Estimated by a model fitted to DFT

P6/mmm NbAu2(10-10) on Pnma NiSi(001) by estimated r2SCAN+rVV10 => work per unit area to separate the interface into two free surfaces 3.88 J m-2